Machine-learning estimates, not calculations

crystal  method  remark  work of separation [J m-2]
VN(100) on top of Sn2S3(001)  ML-estimated r2SCAN+rVV10  this method failed a lab check: work of separation  0.6
CaGeN2(001) on top of AgCl(100)  ML-estimated r2SCAN+rVV10  -  1.1
I4/mmm Gd2BiO2(001) on P4/mmm CoPt(001)  ML-estimated r2SCAN+rVV10  -  3.6
SrGeTeO6(11-20) on top of ZnSiO3(100)  ML-estimated r2SCAN+rVV10  -  1.3
ZrB2(11-20) on top of NbRu(101)  ML-estimated r2SCAN+rVV10  -  4.6
Pm-3m RbMnF3(100) on P-3m1 CaCd2P2(10-11)  ML-estimated r2SCAN+rVV10  -  0.8
Ru(0001)/Ti-terminated orthorhombic perovskite-type CaTiO3(010)  ML-estimated r2SCAN+rVV10  this method failed a lab check: a work of adhesion's change between two substrates  1.8
Al(001)/wolframite-type ZnWO4(010)  ML-estimated r2SCAN+rVV10  this method failed a lab check: a work of adhesion's change between two substrates  1.1
MgBr2(0001) on top of Ca3VN3(001)  ML-estimated r2SCAN+rVV10  -  0.4
Fm-3m NaCl(110) on P-3m1 CaI2(0001)  ML-estimated r2SCAN+rVV10  -  0.2
BaZnOS(110) on top of AgGaTe2(101)  ML-estimated r2SCAN+rVV10  -  1.1
V8N(110) on top of CuBr(110)  ML-estimated r2SCAN+rVV10  this method failed a lab check: work of separation  2.2
P-3m1 Co2AlSi2(01-11) on C2/m NbTe2(20-1)  ML-estimated r2SCAN+rVV10  -  0.8
Ni3Ge(110) on top of NbFeSb(110)  ML-estimated r2SCAN+rVV10  this method failed a lab check: work of separation  4.1
TiO2(112) (I41/amd) on top of Mg2NF(001)  ML-estimated r2SCAN+rVV10  -  0.7
W(110) on YAlO3(001) (orthorhombic perovskite structure)  ML-estimated r2SCAN+rVV10  this method failed a lab check: a work of adhesion's change between two substrates  2
TiTc(100) on top of bcc W(111)  ML-estimated r2SCAN+rVV10  -  5.8
Sr2Ge(001) on top of MgGeP2(110)  ML-estimated r2SCAN+rVV10  -  1.2
Pm-3m ScPd3(100) on I41/amd YSi2(101)  ML-estimated r2SCAN+rVV10  -  3.3
ZrOS(110) on top of AlGaAs2(100) [zincblende (110)]  ML-estimated r2SCAN+rVV10  -  1.5
NiSi2(110) on top of Tm2O3(110)  ML-estimated r2SCAN+rVV10  this method failed a lab check: work of separation  1.7
Hf2Ge(101) on top of ScAl3N4(010) [wurtzite (11-20)]  ML-estimated r2SCAN+rVV10  this method failed a lab check: work of separation  2.3
Bi(01-12) on top of Li2CN2(101)  ML-estimated r2SCAN+rVV10  this method failed a lab check: work of separation  0.2
Mg2Sn(111) on top of Si2N2O(100)  ML-estimated r2SCAN+rVV10  -  1.9
ScS(100) on top of GeSe(001)  ML-estimated r2SCAN+rVV10  this method failed a lab check: work of separation  0.7
LaSn3(111) on top of Co2FeAl(111)  ML-estimated r2SCAN+rVV10  -  2.9
Ta4AlC3(0001) on top of ZrRu(111)  ML-estimated r2SCAN+rVV10  -  4.6
Fm-3m PrH2(110) on Fm-3m PbTe(110)  ML-estimated r2SCAN+rVV10  this method failed a lab check: work of separation  1
Cmcm NbB(010) on Pm-3m VIr3(110)  ML-estimated r2SCAN+rVV10  -  5.4
Ir2Si(100) on top of ZrTe3(001)  ML-estimated r2SCAN+rVV10  -  1.9
Ga(010) on GaN(10−10) (wurtzite structure)  ML-estimated r2SCAN+rVV10  this method failed its lab check  2
Ac(111) on top of TaS2(0001)  ML-estimated r2SCAN+rVV10  -  2.5